Calculated results with some random noise added

formula & system & theory & remark & fixed-charge binding energy (q = +1) [eV] \\
\hline
m-HfO2 & first-neighbour pair formed by a single Y atom replacing Hf and substitutional La on the Hf site & approximate HSE06 & the host may rearrange around La_Hf–Y_Hf(+1); a lower state of La_Hf–Y_Hf(+1) may be missing; the host may rearrange around La_Hf(+1) & 1.31 \\